Neural-network predictions.

Q: What does ML-r²SCAN+rVV10 on a learned potential's paths give for V_O migration in Lu2OS2 (space group P4/nmm) (ion charge: -2, path: the easiest)?
A: The migration barrier is 1.4 eV.

Q: What does ML-r²SCAN on a learned potential's paths give for O migration by the vacancy mechanism in LiGe2O2(AsO4) (space group C2/c) (charge: -2, path: the easiest)?
A: The migration barrier is 0.7 eV.

Task: estimate the ML-HSE06 on a learned potential's paths result for Cr migration by the vacancy mechanism in Sr6CrN5 (space group P63/mcm) (charge: 3, path: the easiest).
Answer: migration barrier 2.4 eV

Task: estimate the ML-r²SCAN on a learned potential's paths result for Ti migration by the interstitial mechanism in TiHfO4 (space group I-4m2) (charge: 4, path: the easiest).
Answer: migration barrier 1.6 eV

Task: estimate the ML-r²SCAN on a learned potential's paths result for Mg_i migration in Mg5Tb2 (space group Ibam) (path: the easiest).
Answer: migration barrier 0.2 eV

Q: What does ML-r²SCAN on a learned potential's paths give for V_Mn migration in Mn2IrGe (space group Imm2) (path: the easiest)?
A: The migration barrier is 0.9 eV.

Q: What does ML-r²SCAN on a learned potential's paths give for Va_Sr migration in Sr3V2O8 (space group R-3m) (ion charge: 2, path: the easiest)?
A: The migration barrier is 1.1 eV.

Task: estimate the ML-r²SCAN on a learned potential's paths result for V_O migration in K2MnO3 (space group Cmcm) (ion charge: -2, path: the easiest).
Answer: migration barrier 0.7 eV

Q: What does ML-r²SCAN on a learned potential's paths give for Ga migration by the interstitial mechanism in GaAlAsP (space group R3m) (charge: 2, path: the easiest)?
A: The migration barrier is 0.9 eV.

Q: What does ML-r²SCAN on a learned potential's paths give for Ti migration by the interstitial mechanism in ScTi (space group Pmmn) (path: the easiest)?
A: The migration barrier is 0.4 eV.

Task: estimate the ML-r²SCAN on a learned potential's paths result for Pd_i migration in LaPd2Zn2B (space group P4/mmm) (path: the easiest).
Answer: migration barrier 0.4 eV

Q: What does ML-HSE06 on a learned potential's paths give for F migration by the interstitial mechanism in Rb2As2(SeO3)3F2 (space group Cm) (charge: -1, path: the easiest)?
A: The migration barrier is 0.4 eV.